| Compound | Space group | Theory | Result |
|---|---|---|---|
| amorphous Ge18Si16Se66 (at.%) | - | an ML model of a learned potential | density 3.49 g cm⁻³ |
| antimony(III) sulfate | P21/c | ML-r2SCAN | effective mass (holes) 4.7 m_e |